Approximate values from a learned model for possibly hypothetical materials (not simulated directly):

[ML-r²SCAN+rVV10] monoclinic ScBiBa3S6 (space group P2_1), 300 K: median relaxation time of heat-carrying phonons = 12.4 ps
[ML-DFT-r2SCAN] DyLu2O4I (space group P4/mmm), at 300 K: median relaxation time of heat-carrying phonons = 6.4 ps
[ML-DFT-r2SCAN] monoclinic DyNd2Na2SBr9 (space group P2_1/c), 300 K: median relaxation time of heat-carrying phonons = 5.1 ps
[ML-DFT-r2SCAN] tetragonal IrLi2F6 (space group P4_2/mnm), 300 K: median relaxation time of heat-carrying phonons = 5.2 ps
[ML-DFT-r2SCAN] hexagonal SnCdAg2S4 (space group P6_3mc), 300 K: median relaxation time of heat-carrying phonons = 4.5 ps
[ML-DFT-r2SCAN] BaMg(SO4)2 (space group P-1), at 300 K: median relaxation time of heat-carrying phonons = 2.44 ps
[ML-DFT-r2SCAN] CaSnP2 (space group P-4m2), at 300 K: median relaxation time of heat-carrying phonons = 9.0 ps
[ML-DFT-r2SCAN] monoclinic Ca2P2O7 (space group C2/c), 300 K: median relaxation time of heat-carrying phonons = 1.80 ps
[ML-DFT-r2SCAN] tetragonal Au2CdO4 (space group I4_1/amd), 300 K: median relaxation time of heat-carrying phonons = 12.5 ps
[ML-DFT-r2SCAN] Ba2Al2Te3SeS2 (space group C2/m), at 300 K: median relaxation time of heat-carrying phonons = 7.0 ps
[ML-DFT-r2SCAN] GaGdO3 (space group R-3), at 300 K: median relaxation time of heat-carrying phonons = 10.8 ps
[ML-DFT-r2SCAN] CsNbO3 (space group P-1), at 300 K: median relaxation time of heat-carrying phonons = 1.24 ps
[ML-r²SCAN+rVV10] Ba2SeCl2 (space group P-43n), at 300 K: median relaxation time of heat-carrying phonons = 8.3 ps
[ML-DFT-r2SCAN] Sr2Yb(GaO3)2Cl (space group P21/m), at 300 K: median relaxation time of heat-carrying phonons = 8.8 ps
[ML-r²SCAN+U] orthorhombic NiCdAl2As2O10 (space group Pmn2_1), 300 K: median relaxation time of heat-carrying phonons = 9.6 ps
[ML-DFT-r2SCAN] Li2CdTiS4 (space group I-42m), at 300 K: median relaxation time of heat-carrying phonons = 27.9 ps
[ML-DFT-r2SCAN] monoclinic K4P2S6 (space group C2/m), 300 K: median relaxation time of heat-carrying phonons = 4.06 ps
[ML-DFT-r2SCAN] Ba3B2N4 (space group Pnnm), at 300 K: median relaxation time of heat-carrying phonons = 4.6 ps
[ML-r²SCAN+rVV10] rhombohedral TiNI (space group R-3m), 300 K: median relaxation time of heat-carrying phonons = 16.7 ps
[ML-DFT-r2SCAN] rhombohedral Zn2Lu2O5 (space group R-3m), 300 K: median relaxation time of heat-carrying phonons = 18.6 ps
[ML-DFT-r2SCAN] triclinic Ho2SiO5 (space group P-1), 300 K: median relaxation time of heat-carrying phonons = 11.5 ps
[ML-DFT-r2SCAN] Na2Pt3S4 (space group Fddd), at 300 K: median relaxation time of heat-carrying phonons = 9.3 ps
[ML-DFT-r2SCAN] Sr3Ga3AsSi2S14 (space group P321), at 300 K: median relaxation time of heat-carrying phonons = 6.0 ps
[ML-r²SCAN+rVV10] CsGdSiS4 (space group P212121), at 300 K: median relaxation time of heat-carrying phonons = 9.3 ps
[ML-DFT-r2SCAN] triclinic TeO3 (space group P-1), 300 K: median relaxation time of heat-carrying phonons = 26.7 ps
[ML-r²SCAN+rVV10] monoclinic BaGeP2 (space group C2/c), 300 K: median relaxation time of heat-carrying phonons = 8.3 ps
[ML-DFT-r2SCAN] monoclinic C4H14Br2N2 (space group P2_1/c), 300 K: median relaxation time of heat-carrying phonons = 4.12 ps
[ML-r²SCAN+rVV10] Ca2FeSbS5 (space group Pnma), at 300 K: median relaxation time of heat-carrying phonons = 6.7 ps
[ML-DFT-r2SCAN] triclinic AlInCr2Se2O2 (space group P1), 300 K: median relaxation time of heat-carrying phonons = 5.5 ps
[ML-r²SCAN+U] trigonal RbFe3Pt2O6F6 (space group P-3m1), 300 K: median relaxation time of heat-carrying phonons = 6.7 ps
[ML-DFT-r2SCAN] Gd10P2N3Cl15 (space group Pbcn), at 300 K: median relaxation time of heat-carrying phonons = 4.4 ps
[ML-r²SCAN+rVV10] triclinic Ga8ZnMg3Te16 (space group P1), 300 K: median relaxation time of heat-carrying phonons = 50 ps